Estimated by a model fitted to DFT

| compound | space group | case | theory | result |
|---|---|---|---|---|
| GaSb | F-43m | Si_Ga–V_Ga pair carrying total charge -2, zinc-blende | ML-estimated HSE06 | hopping barrier for long-range diffusion 1.97 eV |
| BN | P63/mmc | substitutional Br on the N sublattice diffusing with a N vacancy [+1], hexagonal | ML-predicted r2SCAN | long-range migration barrier 5.72 eV |